Machine-learning estimates, not calculations

crystal  symmetry  case  functional  result
zincblende BAs  -  Nb-on-B substitution neighboring a Se-on-As substitution (Nb_B–Se_As)  ML-estimated HSE06  pairing energy (energy cost of separating the pair) for E_F at midgap 0.5 eV
m-ZrO2  -  Sr-on-Zr substitution neighboring a W-on-Zr substitution (Sr_Zr–W_Zr)  ML-HSE06  pairing energy (energy cost of separating the pair) for (Sr_Zr–W_Zr)^{2-} from Sr_Zr^{2-} + W_Zr^{0} 0.18 eV
β-Ga2O3  C2/m  Mg on Ga's site next to interstitial Cl  ML-estimated HSE06  pairing energy (energy cost of separating the pair) for (Mg_Ga–Cl_i)^{-} from Mg_Ga^{-} + Cl_i^{0} 0.44 eV
hexagonal GeO2  -  Lu-on-Ge substitution neighboring a vacancy on the O sublattice (Lu_Ge–V_O)  ML-predicted HSE06  pairing energy (energy cost of separating the pair) for (Lu_Ge–V_O)^{+} from Lu_Ge^{-} + V_O^{2+} 2.59 eV
bixbyite In2O3  Ia-3  P-on-O substitution neighboring a S-on-O substitution (P_O–S_O)  ML-estimated HSE06  pairing energy (energy cost of separating the pair) for E_F at midgap 0.1 eV
HfO2  Pca21  Se-on-O substitution neighboring an interstitial Na atom (Se_O–Na_i)  ML-predicted HSE06  pairing energy (energy cost of separating the pair) for (Se_O–Na_i)^{3+} from Se_O^{2+} + Na_i^{+} -0.11 eV
anatase TiO2  I41/amd  Be-on-Ti substitution neighboring an interstitial F atom (Be_Ti–F_i)  ML-predicted HSE06  pairing energy (energy cost of separating the pair) for (Be_Ti–F_i)^{-} from Be_Ti^{0} + F_i^{-} 1.1 eV
wurtzite GaN  P63mc  C on N's site next to interstitial N  surrogate HSE06  pairing energy (energy cost of separating the pair) for (C_N–N_i)^{4+} from C_N^{+} + N_i^{3+} 3.56 eV
3C-SiC  F-43m  Ge on Si's site next to O on Si's site  estimated HSE06  pairing energy (energy cost of separating the pair) for E_F at midgap 0.13 eV
alpha-quartz SiO2  P3221  Se-on-O substitution neighboring an interstitial Na atom (Se_O–Na_i)  ML-estimated HSE06  pairing energy (energy cost of separating the pair) for neutral defects 0.51 eV
β-Si3N4  P63/m  Ta-on-Si substitution neighboring an Y-on-Si substitution (Ta_Si–Y_Si)  ML-estimated HSE06  pairing energy (energy cost of separating the pair) for neutral defects 3.78 eV
zinc-blende InP  F-43m  Ga on P's site next to Si on In's site  estimated HSE06  pairing energy (energy cost of separating the pair) for (Ga_P–Si_In)^{2+} from Ga_P^{+} + Si_In^{+} 0.2 eV
diamond-cubic Ge  Fd-3m  Zn on Ge's site next to interstitial O  ML-HSE06  pairing energy (energy cost of separating the pair) for (Zn_Ge–O_i)^{0} from Zn_Ge^{2-} + O_i^{0} + 2 h⁺ 0.21 eV
wurtzite AlN  -  C-on-N substitution neighboring a Zn-on-Al substitution (C_N–Zn_Al)  ML-estimated HSE06  pairing energy (energy cost of separating the pair) for (C_N–Zn_Al)^{2+} from C_N^{+} + Zn_Al^{+} 2.45 eV
Si-I  -  interstitial H atom neighboring an interstitial Ni atom (H_i–Ni_i)  ML-estimated HSE06  pairing energy (energy cost of separating the pair) for neutral defects 0.45 eV
zincblende BN  -  Cl-on-N substitution neighboring a Ti-on-B substitution (Cl_N–Ti_B)  estimated HSE06  pairing energy (energy cost of separating the pair) for E_F at midgap -0.29 eV
bixbyite Y2O3  -  vacancy on the Y sublattice neighboring an interstitial Ni atom (V_Y–Ni_i)  estimated HSE06  pairing energy (energy cost of separating the pair) for (V_Y–Ni_i)^{2-} from V_Y^{3-} + Ni_i^{+} 2.44 eV
wurtzite ZnO  P63mc  Ag on Zn's site next to Cu on Zn's site  ML-estimated HSE06  pairing energy (energy cost of separating the pair) for (Ag_Zn–Cu_Zn)^{-} from Ag_Zn^{-} + Cu_Zn^{0} 0.19 eV
zinc-blende AlAs  F-43m  Ga on Al's site next to Nb on Al's site  ML-estimated HSE06  pairing energy (energy cost of separating the pair) for neutral defects 0.07 eV
alpha-SnO  P4/nmm  As on O's site next to Ti on Sn's site  ML-predicted HSE06  pairing energy (energy cost of separating the pair) for E_F at midgap 0.09 eV
InGaZnO4  P2/m  Ca-on-In substitution neighboring a Sn-on-Ga substitution (Ca_In–Sn_Ga), ordered arrangement of the alloy atoms  ML-predicted HSE06  pairing energy (energy cost of separating the pair) for E_F at the CBM 0.33 eV
cubic Sc2O3  Ia-3  C on O's site next to F on O's site  estimated HSE06  pairing energy (energy cost of separating the pair) for (C_O–F_O)^{+} from C_O^{0} + F_O^{+} 0.22 eV
periclase (MgO)  -  Sc-on-Mg substitution neighboring an interstitial Ni atom (Sc_Mg–Ni_i)  ML-estimated HSE06  pairing energy (energy cost of separating the pair) for (Sc_Mg–Ni_i)^{3+} from Sc_Mg^{+} + Ni_i^{2+} -1.05 eV
θ-Al2O3  C2/m  Ta on Al's site next to a vacancy of Al  estimated HSE06  pairing energy (energy cost of separating the pair) for E_F at the CBM 0.22 eV
hexagonal La2O3  -  Si-on-La substitution neighboring a Sn-on-La substitution (Si_La–Sn_La)  ML-estimated HSE06  pairing energy (energy cost of separating the pair) for (Si_La–Sn_La)^{2-} from Si_La^{-} + Sn_La^{-} 0.52 eV
fluorite CeO2  -  Li-on-Ce substitution neighboring a Zn-on-Ce substitution (Li_Ce–Zn_Ce)  estimated HSE06  pairing energy (energy cost of separating the pair) for (Li_Ce–Zn_Ce)^{+} from Li_Ce^{+} + Zn_Ce^{0} 1.29 eV
2H-MoS2  P63/mmc  Br on S's site next to interstitial Mn  estimated HSE06  pairing energy (energy cost of separating the pair) for (Br_S–Mn_i)^{0} from Br_S^{+} + Mn_i^{0} + e⁻ 0.09 eV
bromellite (BeO)  -  La-on-Be substitution neighboring a Be interstitial (La_Be–Be_i)  ML-HSE06  pairing energy (energy cost of separating the pair) for (La_Be–Be_i)^{-} from La_Be^{-} + Be_i^{0} 3.46 eV
zincblende GaAs  -  Al-on-Ga substitution neighboring a Cu-on-Ga substitution (Al_Ga–Cu_Ga)  ML-estimated HSE06  pairing energy (energy cost of separating the pair) for E_F at midgap 0 eV
Si2N2O  Cmc21  Sr-on-Si substitution neighboring a vacancy on the N sublattice (Sr_Si–V_N)  estimated HSE06  pairing energy (energy cost of separating the pair) for (Sr_Si–V_N)^{3-} from Sr_Si^{2-} + V_N^{-} 0.21 eV
HfSiO4  I41/amd  N-on-O substitution neighboring a Sb-on-Si substitution (N_O–Sb_Si)  surrogate HSE06  pairing energy (energy cost of separating the pair) for (N_O–Sb_Si)^{2+} from N_O^{+} + Sb_Si^{+} 0.07 eV
2H-WSe2  -  Nb-on-W substitution neighboring a Si-on-W substitution (Nb_W–Si_W)  estimated HSE06  pairing energy (energy cost of separating the pair) for E_F at midgap -0.29 eV